{"formula": "PbRaS2", "sg": "No. 11", "xc": "ML-DFT-HSE06", "predicted bandgap energy [eV]": 2.3}